All results below come from a machine-learned surrogate that estimates what the named method would give; none is a calculation or measurement. Some random noise has been added.

The binding energy (neutral pair from neutral constituents, > 0 is attractive) for a vanadium-for-Si substitution paired with a C-for-Si substitution in sinoite (disilicon dinitride oxide), according to ML-estimated HSE06, is 1.72 eV.
With ML-estimated HSE06, the binding energy (positive = bound) for neutral defects for the S-Na pair (S_{i}–Na_{i}) in HZO (HfZrO4) (#7, ordered mixed crystal) is 3.7 eV.
For an As dopant on an O site complexed with a Be dopant on a Si site in quartz (silica) (P3221), the ML-estimated HSE06 binding energy Eb for neutral defects (> 0 is attractive) is 4.5 eV.
The table lists the ML-estimated HSE06 binding energy (positive if they attract) (between neutral defects) for a complex of a selenium atom occupying an oxygen lattice site and a ruthenium atom occupying a scandium lattice site in C-type scandium oxide as about 1.2 eV.
The ML-estimated HSE06 number for the binding energy Eb (energy released on pairing) for neutral pair from neutral constituents of a substitutional Cr impurity at the Zn site complexed with an interstitial H atom in wurtzite OZn (P63mc) is about 0.8 eV.
For the binding energy (positive if they attract) (between neutral defects) of a pair made of substitutional Si on the O site and interstitial Sc (Si_O–Sc_i) in α-quartz germanium oxide, ML-estimated HSE06 yields 2.0 eV.
The ML-estimated HSE06 result for the binding energy of the complex for neutral pair from neutral constituents (> 0 is attractive) of a B atom occupying an In lattice site next to a vanadium interstitial defect in monoclinic InGaZnO4 (P2/m, #10, ordered alloy) is 2.96 eV.
The association energy (energy released on pairing, with all species neutral) that ML-estimated HSE06 assigns to the Si_W substitutional defect with P occupying one Se site as its nearest neighbour in ML WSe2 is 0.8 eV.
The value we adopt for the ML-estimated HSE06 pair binding energy (neutral defects, positive = bound) of interstitial H next to interstitial S in zinc-blende GaSb (F-43m) is about 1.7 eV.
Turning to a complex of substitutional scandium on the yttrium site and substitutional hydrogen on the oxygen site in C-type O3Y2, the ML-estimated HSE06 complex binding energy for neutral pair from neutral constituents (positive means attraction) amounts to about 0.2 eV.
With ML-estimated HSE06, the defect binding energy (pair and separate parts all uncharged, positive means bound) for an extra W atom on the monolayer and substitutional Fe on the Te site on neighbouring sites in ML MoTe2 is 1.86 eV.
